Calculated results with some random noise added

formula; space group; case; theory; remark; result
4H-SiC; -; complex of B on the C sublattice and Ge substituting for Si at nearest-neighbour separation; approximate HSE06; -; fixed-charge binding energy for B_C(-1) + Ge_Si(0) → B_C–Ge_Si(-1) 0.32 eV
monoclinic HfO2; -; complex of Lu at a Hf site and Ti at a Hf site; approximate HSE06; -; transition level above valence band (+2/+1) 0.14 eV
α-Al2O3; -; zirconium at an aluminum site beside a F_O substitution; approximate HSE06; -; ε(-1/-2) above the valence band maximum 7.18 eV
bixbyite In2O3; Ia-3; C_O-H_i complex; approximate HSE06; -; binding energy (positive if they attract) (between neutral defects) 0.64 eV
h-BN; P63/mmc; nearest-neighbor pair of boron in place of one nitrogen atom and aluminum substituting for boron; approximate HSE06; -; thermodynamic -1/-2 level above the valence band 5.24 eV
monoclinic ZrO2; -; O vacancy beside substitutional N on the O sublattice; approximate HSE06; N_O–v_O(+6) may not be converged; transition level below conduction band (+6/+4) 3.95 eV
rutile TiO2; P42/mnm; vacant titanium site; approximate HSE06; "sensitive to the host's soft mode; the host may rearrange around v_Ti(0)"; (0/-4) level measured from the valence band maximum 1.06 eV
wurtzite GaN; -; nearest-neighbor pair of a N_i interstitial and a tin atom occupying a gallium site; approximate HSE06; -; +1/0 charge-state transition energy above the VBM 2.13 eV
β-Si3N4; -; O interstitial beside Mg replacing a Si atom; approximate HSE06; Mg_Si–O_i can rearrange into a lower defect; binding energy of the -2 complex 0.7 eV
diamond; -; S at a C site; approximate HSE06; -; transition level above valence band (+1/0) 3.49 eV
ZnS; -; Sb interstitial, q = +1, zinc-blende; approximate r2SCAN; -; hopping barrier for long-range diffusion (in all three dimensions) 1.07 eV
w-AlN; -; N vacancy beside Sc in place of one Al atom; approximate HSE06; -; +1/0 charge-state transition energy above the VBM 3.54 eV
Hf0.5Zr0.5O2 in hafnia's polar orthorhombic form, with Hf and Zr in alternate (001) planes; -; nearest-neighbour configuration of Mg at a site normally held by Hf and substitutional Sr on the Hf site; approximate HSE06; -; energy released by the reaction Mg_Hf(-2) + Sr_Hf(-2) → Mg_Hf–Sr_Hf(-4) -0.48 eV
quartz-type GeO2; -; nearest-neighbour pair of the N-on-O substitution and Hf at a site normally held by Ge; approximate HSE06; "the host may rearrange around Hf_Ge–N_O(+2); the host may rearrange around N_O(+2)"; binding energy for Hf_Ge(0) + N_O(+2) → Hf_Ge–N_O(+2) 1.06 eV
α-quartz SiO2; P3221; nearest-neighbor pair of interstitial Na and C on the O site; approximate HSE06; C_O–Na_i(+1) is lower with its parts further apart; complex binding energy for total charge +1 -0.08 eV
2H-MoS2; P63/mmc; P on S's site next to a vacancy of S; approximate HSE06; -; location of ε(0/-1) above the valence band edge 0.59 eV
silicon; -; interstitially diffusing Cu in the +1 charge state; approximate r2SCAN; -; migration barrier (in all three dimensions) 0.28 eV
zircon-type ZrSiO4; -; complex of nitrogen in place of one oxygen atom and substitutional yttrium on the zirconium sublattice; approximate HSE06; -; binding energy (positive if they attract) (between neutral defects) 1.24 eV
rhombohedral LaAlO3; -; nitrogen in place of one oxygen atom beside substitutional calcium on the lanthanum sublattice; approximate HSE06; -; depth of the +3/+2 level below the CBM 3.56 eV